These calculated values have been blurred a little, so none is exact.

The approximate DFT-HSE06 number for the pair binding energy for (C_Al-Si_Al)³⁺ from C_Al²⁺ + Si_Al⁺ (positive if bound) of a defect pair of a carbon substitutional on aluminum and a silicon substitutional on aluminum in alpha-alumina (R-3c, rhombohedral) is -0.1 eV.
We consider a defect pair of a carbon substitutional on oxygen and an yttrium substitutional on zirconium in HZO (HfZrO₄) (Pc, monoclinic, chemically ordered alloy), for which the approximate PBE0 pair binding energy for (C_O-Y_Zr)³⁻ from C_O²⁻ + Y_Zr⁻ (positive if bound) is -0.79 eV.
Within the approximate DFT-HSE06 approximation, the pair binding energy for (Be_B-Si_B)⁰ from Be_B⁻ + Si_B⁺ (positive if bound) for a defect pair of a beryllium substitutional on boron and a silicon substitutional on boron in h-boron nitride takes the value about 0.99 eV.
We report the approximate DFT-HSE06 pair binding energy for (N_O-N_O)³⁺ from N_O⁺ + N_O²⁺ (positive if bound) for a defect pair of a nitrogen substitutional on oxygen and a nitrogen substitutional on oxygen in hexagonal lanthanum oxide (P-3m1, trigonal) (remark: the host may rearrange around N_O(+2); the host may rearrange around N_O(+1); a level of N_O–N_O may be missing) as about 4.0 eV.
Modelling a defect pair of an indium substitutional on hafnium and a tantalum substitutional on hafnium in monoclinic hafnium oxide (P2₁/c, monoclinic) with approximate DFT-HSE06, one finds that the pair binding energy for (In_Hf-Ta_Hf)⁰ from In_Hf⁻ + Ta_Hf⁺ (positive if bound) is 0.34 eV.
Turning to Ga on Al's site next to interstitial H in α-Al2O3 (R-3c), the approximate PBE0 pair binding energy for (Ga_Al-Hᵢ)⁺ from Ga_Al⁰ + Hᵢ⁺ (positive if bound) amounts to about 0.53 eV.
For Li on Ga's site next to Zn on Ga's site in wurtzite GaN (P63mc), we find the approximate DFT-HSE06 pair binding energy for (Li_Ga-Zn_Ga)³⁻ from Li_Ga²⁻ + Zn_Ga⁻ (positive if bound) to be -0.68 eV.
The approximate DFT-HSE06 functional places the pair binding energy for (Sc_Hf-Ta_Hf)⁸⁻ from Sc_Hf⁻ + Ta_Hf⁵⁻ + 2 e⁻ (positive if bound) for a defect pair of a scandium substitutional on hafnium and a tantalum substitutional on hafnium in polar orthorhombic hafnium oxide (Pca2₁, orthorhombic) (remark: some electrons of Sc_Hf–Ta_Hf(-8) may be the host's own; Sc_Hf–Ta_Hf(-8) may not be converged; some electrons of Ta_Hf(-5) may be the host's own; Ta_Hf(-5) may not be converged) at about -0.5 eV.
Approximate PBE0 puts the pair binding energy for (Be_Ga-In_Ga)⁻ from Be_Ga⁻ + In_Ga⁰ (positive if bound) for a defect pair of a beryllium substitutional on gallium and an indium substitutional on gallium in monoclinic gallium oxide at 0.17 eV.
Approximate PBE0 predicts the pair binding energy for (La_Hf-N_O)³⁺ from La_Hf⁻ + N_O⁴⁺ (positive if bound) for a defect pair of a lanthanum substitutional on hafnium and a nitrogen substitutional on oxygen in hafnium silicate (HfSiO₄) (I4₁/amd, tetragonal) (remark: the host may rearrange around La_Hf–N_O(+3)) to be 2.1 eV.
The approximate DFT-r2SCAN result for the pair binding energy for (B_Si-Ge_Si)⁻ from B_Si⁻ + Ge_Si⁰ (positive if bound) of a defect pair of a boron substitutional on silicon and a germanium substitutional on silicon in β-silicon nitride (P6₃/m, hexagonal) is about 0.4 eV.
Going by approximate DFT-r2SCAN, the pair binding energy for (N_P-Sn_In)⁺ from N_P⁰ + Sn_In⁺ (positive if bound) for a defect pair of a nitrogen substitutional on phosphorus and a tin substitutional on indium in zinc blende indium phosphide should be -0.06 eV.
